## ScAgS2 in Pnma, interstitial Sc
ML-r2SCAN with HSE06 band edges results
remark: further charges may be stable
(+1/0) donor level below the conduction band: 0.09 eV

## B₃GaAs₄ in P4̄3m, #215
ML-DFT (r2SCAN) results
vibrational free energy F_vib at T = 1000 K: -221 meV per atom

## Fe₆ZrHf₂ in P6/mmm, #191
ML-DFT (r2SCAN) results
energy of the lowest plasmon mode: 14.3 eV

## Cu(SO4)F in P-1, (001) surface
ML-DFT (r2SCAN) results
estimated E_gap at the surface: 0.31 eV

## Nb3In3IrPt9 in P2
ML-DFT (r2SCAN) results
CIE L*: 79.9

## AlIn3Ag6B2Se12 in P1
ML-DFT (r2SCAN) results
electron polaron mass: 0.144 m₀

## Zn₂IrFe in C2/m, #12
ML-DFT (r2SCAN) results
absolute spin polarisation at the Fermi level: 5.1 %

## Cd₆Zn₂Be₃MgTe₁₂ in P6₃/mcm, #193
ML-r2SCAN+rVV10 results
energy separation between the two highest valence bands: 0.002 eV

## CrNdGeO₅ in Pbam, #55
ML-DFT (r2SCAN) results
VB1–VB2 splitting in the spin channel of the VBM: 0.001 eV

## Zn₃Ra₄F₁₄ in P6̄2m, #189
ML-DFT (r2SCAN) results
absolute value of the hydrostatic piezoelectric charge coefficient: 0.15 pC/N

## NbS₃ (niobium trisulphide) in P1̄, #2
ML-r2SCAN+SOC results
k-linear spin-splitting coefficient of the valence band: 0.0000 eV Å

## Ge₃H₁₀CdCl₃N in P1̄, #2
ML-r2SCAN+rVV10 results
electron effective mass me* along the c direction: 0.86 m₀

## La2BiTe in P-6m2
ML-DFT (r2SCAN) results
cohesive energy: 4.65 eV/atom

## Sc3Cu2Zn2 in R32
ML-DFT (r2SCAN) results
interband contribution to ε2 at 0.5 eV: 80

## Pb₂Cs₃P₇O₂₁ in I4₁/acd, #142
ML-r2SCAN shifted to the HSE06 gap results
estimated E_onset − Eg: 0.127 eV

## ZnSiAsSb in Cc, #9, temperature: 300 K
ML-DFT (r2SCAN) results
median MFP of heat-carrying phonons: 258 nm

## NNiAl in P3m1, #156
ML-DFT (r2SCAN) results
estimated band gap with SOC: 0.01 eV

## MoOI₄ in I4, #79, temperature: 300 K
ML-r2SCAN+rVV10 results
Wigner coherence term as a percentage of total κL: 3.9

## AlFe₂La₂ in Cmmm, #65
ML-DFT (r2SCAN) results
free-carrier plasma energy without interband screening: 2.96 eV

## BaK₄Cl₆ in Cmcm, #63
ML-hybrid DFT (HSE06) results
optical anisotropy Δn: 0.014

## Ti5Al15Sn8Pt4 in Cmme
ML-DFT (r2SCAN) results
interband contribution to ε2 at 3 eV: 20.3

## Ga₃Pd₂Mg₂ in R3m, #160
ML-DFT (r2SCAN) results
interband contribution to ε2 at 2 eV: 13.3

## SrMg2Ni in R3m
ML-DFT (r2SCAN) results
free-carrier plasma energy without interband screening: 4.29 eV

## Ba₂GdZr₂O₆F₃ in Pbcn, #60, temperature: 300 K
ML-DFT (r2SCAN) results
median heat-carrier speed: 2.46 km/s